Surrogate-model predictions

Q: What does ML-r2SCAN+rVV10 give for a film of PdSi(111) on CoSi2(111)?
A: The ideal work of separation is 2.45 J m⁻².